Estimated by a model fitted to DFT

| compound | functional | remark | work of separation [J/m²] |
|---|---|---|---|
| tetragonal VNi₃(101) grown on monoclinic TaAs₂(201̄) | ML-estimated r²SCAN+rVV10 | - | 3.73 |
| C11b TaNi₂(110) grown on hexagonal Ti₂InN(0001) | ML-estimated r²SCAN+rVV10 | - | 4.86 |
| cubic MgAg(110) grown on bct In(101) | ML-estimated r²SCAN+rVV10 | - | 1.44 |
| Ta(110) on Ta2Si(101) (CuAl2 structure) | ML-estimated r²SCAN+rVV10 | this method has passed no lab check, and failed one on pairs that react | 4.43 |
| rock salt-type NbC(110) with a CuZn(110) overlayer | ML-estimated r²SCAN+rVV10 | this method has passed no lab check, and failed one on pairs that react | 3.02 |
| Al₂O₃(0001) (corundum type) with a Ce(111) overlayer | ML-estimated r²SCAN+rVV10 | this method failed a lab check: a work of adhesion's change between two substrates | 1.98 |
| hexagonal Zr₃Al₃C₅(0001) grown on orthorhombic Ag₂SeO₄(001) | ML-estimated r²SCAN+rVV10 | this method failed a lab check: work of separation | 3.24 |
| Fm-3m Cu(110) on C2/c Cu6Sn5(100) | ML-estimated r²SCAN+rVV10 | - | 2.55 |
| monoclinic NbSe₃(001) grown on orthorhombic Cu₂GeTe₃(010) | ML-estimated r²SCAN+rVV10 | - | 0.37 |
| cubic TiIr₃(110) grown on tetragonal CuBSe₂(101) | ML-estimated r²SCAN+rVV10 | this method failed a lab check: work of separation | 2.65 |
| rhombohedral CaCN₂(011̄2) grown on tetragonal SrAu₂O₄(112) | ML-estimated r²SCAN+rVV10 | - | 0.96 |
| orthorhombic Ti₃B₄(001) grown on cubic Ge(110) | ML-estimated r²SCAN+rVV10 | this method failed a lab check: work of separation | 2.93 |
| hexagonal Sc₅Si₃(101̄0) grown on orthorhombic Ag₃Sn(100) | ML-estimated r²SCAN+rVV10 | - | 2.41 |
| P63/mmc Sr(10-10) on P4/mmm FePt(101) | ML-estimated r²SCAN+rVV10 | - | 2.44 |
| I4/m Nb5Se4(110) on Pm-3m RuAl(110) | ML-estimated r²SCAN+rVV10 | - | 2.07 |
| cubic PbTiO₃(110) grown on hexagonal LiO(0001) | ML-estimated r²SCAN+rVV10 | - | 1.05 |